Calculated results with some random noise added

{"compound": "HfO2", "space_group": "Pca21", "system": "F on O's site next to Mg on Hf's site", "method": "approximate HSE06", "remark": "the host may rearrange around F_O–Mg_Hf(+2); a lower state of F_O–Mg_Hf(+2) may be missing; the host may rearrange around Mg_Hf(+1)", "pairing energy (Fermi level at the host's own trapped hole's level, > 0 is attractive) [eV]": 0.6}
{"compound": "molybdenite (MoS2)", "space_group": "P6_3/mmc, hexagonal", "system": "phosphorus incorporated on the sulfur sublattice next to carbon incorporated on the sulfur sublattice", "method": "approximate HSE06", "pairing energy (neutral defects, > 0 is attractive) [eV]": 0.37}